Output of a DFT surrogate for real and hypothetical materials (not first-principles results)

a film of Pt3Sn(111) on B-terminated aluminium diboride-structured VB2(0001) was studied in ML-r2SCAN+rVV10 (remark: this method failed a lab check), where its work of separation equals 2.89 J m-2. Within ML-r2SCAN+rVV10, a film of Cd(0001) on orthorhombic perovskite-structured YAlO3(001) (remark: this method failed a lab check) is found to have a work of separation of 0.68 J m-2. Within ML-r2SCAN+rVV10, K(110) on In2O3(11−20) (corundum structure) (remark: this method failed a lab check) is found to have a work of separation of 1.26 J m-2. a film of Sr(111) on niobium monoxide-structured NbO(110) was studied in ML-r2SCAN+rVV10 (remark: this method failed a lab check), where its work of separation equals 2.00 J m-2. a film of Pt(111) on Ti-terminated 312 MAX-structured Ti3SiC2(0001) was studied in ML-r2SCAN+rVV10 (remark: this method failed a lab check), where its work of separation equals 6.14 J m-2. Within ML-r2SCAN+rVV10, a film of Ru(0001) on MnP-structured PtSi(111) (remark: this method failed a lab check) is found to have a work of separation of 3.85 J m-2. Within ML-r2SCAN+rVV10, a film of CoAl(110) on BaO-terminated cubic perovskite-structured BaZrO3(001) (remark: this method failed a lab check) is found to have a work of separation of 0.85 J m-2. Within ML-r2SCAN+rVV10, a film of Sb(0001) on fluorite-structured CaF2(111) (remark: this method failed a lab check) is found to have a work of separation of 0.20 J m-2. Within ML-r2SCAN+rVV10, Pt(001) on Ti-ended CaTiO3(010) (orthorhombic perovskite structure) (remark: this method failed a lab check) is found to have a work of separation of 1.46 J m-2. Within ML-r2SCAN+rVV10, a film of AgMg(110) on W5Si3-structured Mo5Si3(101) (remark: this method failed a lab check) is found to have a work of separation of 2.52 J m-2. a film of Au(001) on B-type pentoxide-structured Ta2O5(110) was studied in ML-r2SCAN+rVV10 (remark: this method failed a lab check), where its work of separation equals 0.78 J m-2. Within ML-r2SCAN+rVV10, a film of Y(0001) on TiO2(110) (brookite type) (remark: this method failed a lab check) is found to have a work of separation of 3.14 J m-2.